# Estimates from a network trained on simulations

ML-r2SCAN+rVV10 run on NaBiCl4 (1 0 0) (C2/c, monoclinic) finished: IP = 7.80 eV
ML-r²SCAN run on Cu2Y3 (0 0 1) (C2/c, monoclinic) finished: workfunction = 3.02 eV
ML-r2SCAN+rVV10 with HSE06 band edges run on monolayer BiOI on graphite (remark: this method failed a lab check) finished: Schottky barrier height for electrons = -0.15 eV
ML-PBEsol+SOC run on HfMg2Al6Ga18Pd9 (P4/mmm, tetragonal) finished: electron-phonon resistivity at 300 K = 25.0 uOhm cm
ML-r²SCAN run on Hf3YN4 (0001) (R-3m, rhombohedral) finished: workfunction = 3.58 eV
ML-r2SCAN+rVV10 run on SnF2 (Pnma, orthorhombic) finished: CBM effective mass = 0.81 mₑ
ML-r2SCAN with HSE06 band edges run on MoFe2P12 (Pbcn, orthorhombic), substitutional Ge on the P site (remark: further charges may be stable) finished: (1-/0) charge transition level above the VBM = 0.06 eV
ML-r²SCAN run on La3PdGa3Ge2 (P-62m, hexagonal) finished: unscreened plasma frequency = 2.85 eV
ML-r2SCAN+rVV10 with HSE06 band edges run on fluorite-structured CdF2(110) covered by Cu(111) finished: Schottky barrier height for electrons = 0.92 eV
ML-r²SCAN run on a-Al0.95Mg0.05OxNy (N/(N+O) = 0.37) (remark: a learned potential made the glass) finished: formation energy = -2.34 eV per atom
ML-r²SCAN run on a-Co59Mg20N21 (remark: a learned potential made the glass) finished: material density = 6.09 g/cm^3
ML-r²SCAN run on Na3Zn6Ga3Te13 (Pnma, orthorhombic) finished: electronic contribution to the dielectric constant from r2SCAN = 7.79
ML-r2SCAN+rVV10 with HSE06 band edges run on NiAl2Se4 (Cmm2, orthorhombic), vacancy on the Ni sublattice, growth conditions giving the lowest defect formation energy (remark: further charges may be stable) finished: formation energy for EF in the middle of the band gap = 0.62 eV
ML-r²SCAN run on AlTh3N5 (P6_3/mmc, hexagonal) finished: formation enthalpy = -1.63 eV per atom
ML-r2SCAN+rVV10 run on amorphous Al87Hf13 oxide (remark: a learned potential made the glass) finished: modulus of elasticity = 161 GPa
ML-r2SCAN+rVV10 run on CaLa2Se4 (2 1 0) (Fd-3m, cubic), from the bulk band edges finished: IP = 5.69 eV
ML-r²SCAN run on amorphous Ni48Cu52 (remark: a learned potential made the glass) finished: material density = 9.05 g/cm^3
ML-r2SCAN+rVV10 run on ilmenite-structured MgTiO3(10−14) covered by Be(0001) (remark: this method failed a lab check) finished: ideal work of separation (W_sep) = 0.97 J/m^2
ML-r2SCAN+rVV10 run on Sc3InSe4 (R-3m) finished: modulus of rigidity (G) = 30.9 GPa
ML-r2SCAN with HSE06 band edges run on Ga3VO6 (Ia-3, cubic), substitutional Cr on the Ga site (remark: further charges may be stable) finished: (0/1+) charge transition level above the VBM = 1.22 eV
ML-r2SCAN+rVV10 run on RbBaBr3 (Cmcm, orthorhombic) finished: modulus of rigidity (G) = 7.2 GPa
ML-r²SCAN run on MnPd2Al4 (R-3m, rhombohedral) finished: modulus of rigidity (G) = 66 GPa
ML-r²SCAN run on ZnInAlO4 (1 1 0) (Cmcm, orthorhombic) finished: IP = 6.47 eV
ML-r²SCAN run on RbClO4 (Pnma, orthorhombic) finished: static dielectric constant ε0 = 5.37